Values estimated by a neural network for known or invented materials (not first-principles results).

Compound, Space group, Case, Functional, Result
Th₅Zr₅As₄P₆Ir₂Pt₃, "P3m1, no. 156", -, ML-r²SCAN, Debye temperature 302 K
SrCaFe2S5, Cmm2, -, ML-r²SCAN+U shifted to the HSE06 gap, zero-frequency electronic birefringence Δn(0) 0.145
TiNiLa₁₄, "Amm2, no. 38", -, ML-r²SCAN, interband imaginary permittivity ε″ at 3 eV 9.0
YReSi₄, "Pbam, no. 55", -, ML-r²SCAN, reflectivity for light of wavelength 450 nm 48.1 %
Hf₂Zr₃Pt, "P2₁/m, no. 11", -, ML-r²SCAN, universal anisotropy 0.59
TiSe₃S₃O₂, "Fdd2, no. 43", -, ML-r²SCAN with spin–orbit coupling, r2SCAN+SOC band gap 1.11 eV
Na3LiAg4F8, C2/m, -, ML-r²SCAN shifted to the HSE06 gap, zero-frequency electronic birefringence Δn(0) 0.0121
LaYH₂I₂Cl₂, "P3̄1c, no. 163", -, ML-r²SCAN+rVV10 shifted to the HSE06 gap, refractive index at 589 nm (E ⊥ c) 2.15
CaTe₂, "P2₁/c, no. 14", -, ML-r²SCAN, energy offset between the first and second valence bands 0.017 eV
NbIr₃Ga₂, "C2/m, no. 12", -, ML-PBEsol, Young's modulus (Y) 265 GPa
(VO₂)SbF₆, "C2/m, no. 12", -, ML-r²SCAN with spin–orbit coupling, CB spin-splitting coefficient α 0.0000 eV Å
strontium bromoiodide, "P3m1, no. 156", -, ML-r²SCAN with spin–orbit coupling, magnitude of the valence-band spin splitting 0.15 meV
Ba₄SiP₄, "P4̄3n, no. 218", -, ML-r²SCAN+rVV10, frequency of the highest longitudinal optical (LO) mode at the Γ point 422 cm-1
Ba₃AgBr₇, "Cmcm, no. 63", -, ML-r²SCAN, effective hole mass along the crystallographic c axis 3.0 m₀
La₂Ag₇In₃, "P2/m, no. 10", -, ML-r²SCAN, ratio of absorption cross-section to particle volume for a small sphere suspended in water at wavelengths of 700 to 1350 nm 5.41 μm²/μm³
GeSnAsN, "P3m1, no. 156", at 300 kelvin, ML-r²SCAN+rVV10, v_median of heat-carrying phonons 2.45 km s⁻¹